Estimates for ideal, clean interfaces

Within ML-r2SCAN+rVV10, C2/c Ba2ZnO3 (010) covered by Fm-3m gold (111) (remark: this method failed a lab check: work of separation) is found to have an ideal work of separation of 0.7 J m⁻².
I4/mcm dicobalt boride (110) covered by C2/m Pt3Si (11-1) was studied in ML-r2SCAN+rVV10, where its ideal work of separation equals 4.2 J m⁻².
P6_3/mmc zirconium (0001) covered by Fm-3m Co2MnSn (110) was studied in ML-r2SCAN+rVV10, where its ideal work of separation equals 3.9 J m⁻².
Within ML-r2SCAN+rVV10, Pnma CaZrO3(010) on P4/nmm LiOH(001) is found to have an ideal work of separation of 0.9 J m⁻².
Within ML-r2SCAN+rVV10, P4/mmm TaRu (110) covered by P6_3/mmc Pt2B (0001) is found to have an ideal work of separation of 4.6 J m⁻².
Within ML-r2SCAN+rVV10, Pn-3m SiC2N4 (100) covered by Pnnm Pd2B (010) (remark: this method failed a lab check: work of separation) is found to have an ideal work of separation of 1 J m⁻².
sodium fluoride (110) (rock salt type) covered by platinum (111) was studied in ML-r2SCAN+rVV10 (remark: this method failed a lab check: a work of adhesion's change between two substrates), where its ideal work of separation equals 0.6 J m⁻².
Pa-3 palladium diarsenide (100) covered by P6_3/mmc Pt2Si3 (10-10) was studied in ML-r2SCAN+rVV10, where its ideal work of separation equals 1.6 J m⁻².
Within ML-r2SCAN+rVV10, beryllium oxide (11−20) (wurtzite type) covered by strontium (001) (remark: this method failed a lab check: a work of adhesion's change between two substrates) is found to have an ideal work of separation of 0.5 J m⁻².
Within ML-r2SCAN+rVV10, I4_1/amd calcium chromate (101) covered by R-3m SrSn2As2 (0001) (remark: this method failed a lab check: work of separation) is found to have an ideal work of separation of 0.3 J m⁻².
Within ML-r2SCAN+rVV10, P2_1/c Ag2SiS3 (001) covered by P-6m2 molybdenum phosphide (10-10) (remark: this method failed a lab check: work of separation) is found to have an ideal work of separation of 0.7 J m⁻².
Fm-3m actinium (100) covered by Im-3m iron (100) was studied in ML-r2SCAN+rVV10, where its ideal work of separation equals 2.6 J m⁻².